Surrogate-model predictions

With ML-estimated r2SCAN+rVV10, we obtain for Fm-3m Ac(110) on P4/nmm TaMoN(001) a work of separation of 1.56 J/m².
With ML-estimated r2SCAN+rVV10, we obtain for the Fm3̄m Li₂Te(111)/F4̄3m InP(111)B interface a work of separation of 0.67 J/m².
With ML-estimated r2SCAN+rVV10, we obtain for the Cmcm YGe₃(001)/R3̄m MoB₂(101̄1) interface a work of separation of 3.29 J/m².
With ML-estimated r2SCAN+rVV10, we obtain for the Pm3̄m YMg(111)/P4₂/mnm RuO₂(101) interface a work of separation of 7.09 J/m².